Rough figures, taken from calculations and perturbed at random

With approximate HSE, we obtain for In at the Hf position complexed with Si at the Hf position in monoclinic HfO2 a (0/1-) charge transition level above the VBM of 0.99 eV.